orthorhombic HgCeO3 (space group Pnma) by ML-hybrid DFT (HSE06) -> estimated bandgap energy 3.22 eV
tetragonal RhAu (space group P4/mmm), (101) slab by an ML model of the study of adsorption in HSE06 (starting from r2SCAN's structures) -> hybrid-DFT (HSE06) adsorption energy for *S -1.65 eV
GdNiBi (space group F-43m), P on Gd's site, in the growth that favours it most by ML-r2SCAN with HSE06 band edges (remark: further charges may be stable) -> formation energy ΔEf with the Fermi level at the center of the bandgap 2.70 eV
amorphous W0.93Si0.07O2.2N0.48 by ML-r2SCAN+rVV10 (remark: a learned potential made the glass) -> dens. 6.19 g/cm^3
orthorhombic Cd2ZnTe2S (space group Cmc21), (310) slab, from the bulk band edges by ML-r2SCAN+rVV10 -> ionisation energy 5.67 eV
monoclinic Ni2CoTe3 (space group P21/m) by ML-r2SCAN+rVV10 -> estimated bandgap energy 0.00 eV
amorphous Al54Ge34As12 by ML-r2SCAN+rVV10 (remark: a learned potential made the glass) -> dens. 4.23 g/cm^3
amorphous GeO2-ZnO-ZrO2 (molar ratio 55:28:17) by ML-r2SCAN+rVV10 (remark: a learned potential made the glass) -> ΔE_form -2.05 eV atom⁻¹
monoclinic Mg3MnO4 (space group Pm) by ML-hybrid DFT (HSE06) -> electronic contribution to the dielectric constant 3.23
rhombohedral CaZrO2 (space group R-3m), (10-14) slab by ML-DFT (r2SCAN) -> surface energy 0.85 J/m²
orthorhombic Rb2ZnO2 (space group Ibam), (010) slab by ML-r2SCAN+rVV10 -> ionisation energy 2.35 eV
rhombohedral BaZnTi2N4 (space group R3), zinc-on-titanium antisite (Zn_Ti) by ML-DD-RSH-CAM (remark: further charges may be stable) -> (+1/0) CTL above the VBM 0.77 eV